A fitted model's guesses.

At the ML-r2SCAN+rVV10 level, a-Ge44S32Te14Zr10 (remark: a learned potential made the glass) shows a formation energy of -0.27 eV per atom.